Estimates, from a fitted model

Columns: ML-estimated band gap energy [eV]; ML-estimated enthalpy of formation from the elements [eV/at.]
CsPb2Cl4.4I0.6 | 3.9, -1.43
La6Si7NiO24 | 5.0, -3.42
CsNb3Se2S12 | 1.6, -0.79
R-3 NaYMo3O8 | 1.4, -2.46
Cu2ZnSn0.66Si0.34S4 | 1.8, -0.62
Ga2GePbS6 | 2.5, -0.69
Sr3(BO3)N | 3.4, -2.59
BaY0.4CuBi0.6S3 | 1.5, -1.39